# Values estimated by a neural network (not simulated directly)

According to ML-r2SCAN+rVV10 with HSE06 band edges, AlB₂ (101̄1) on an AlGa₃N₄ (010) [wurtzite (11-20)] substrate (remark: this method failed a lab check) has a φBn of 1.15 eV.
According to ML-r2SCAN+rVV10 with HSE06 band edges, Ru (0001) on a TmN (100) substrate (remark: this method failed a lab check; 4f levels left out) has a φBn of 0.07 eV.
At the ML-r2SCAN+rVV10 with HSE06 band edges level, Pm-3m YPt3(100) on Fm-3m MgSe(100) (remark: this method failed a lab check) shows a φBn of 0.73 eV.
According to ML-r2SCAN+rVV10 with HSE06 band edges, Hf₅Si₃ (101̄0) on a Ca₂V₂O₇ (101) substrate (remark: this method failed a lab check) has a φBn of 0.56 eV.
According to ML-r2SCAN+rVV10 with HSE06 band edges, Pnma ZrPtGe(001) on C2/c SrSiO3(10-1) (remark: this method failed a lab check) has a φBn of 1.79 eV.
At the ML-r2SCAN+rVV10 with HSE06 band edges level, Pm-3m HfRu(110) on R3m BaTiO3(11-20) (remark: this method failed a lab check) shows a φBn of 0.20 eV.
According to ML-r2SCAN+rVV10 with HSE06 band edges, C2/m TaSb2(001) on I4/mcm Ba3TiS5(001) (remark: this method failed a lab check) has a φBn of 0.57 eV.
According to ML-r2SCAN+rVV10 with HSE06 band edges, TbZn (100) on a SnO₂ (100) substrate (remark: this method failed a lab check; 4f levels left out) has a φBn of -0.78 eV.